Calculated results with some random noise added

compound, system, theory, barrier to migration in the [0 0 1] direction [eV]
rutile SnO2, "Ge interstitial migration, charge state +4", approximate HSE06, 0.11